Surrogate-model predictions

| formula | functional | remark | W_sep [J/m^2] |
|---|---|---|---|
| P4/mmm TiAl(001) on I-43m Ca4Al6O13(100) | estimated r²SCAN+rVV10 | this method failed a lab check: work of separation | 2 |
| Tc(0001) [P63/mmc] on top of MgTe2(110) [Pa-3] | estimated r²SCAN+rVV10 | this method failed a lab check: work of separation | 2.1 |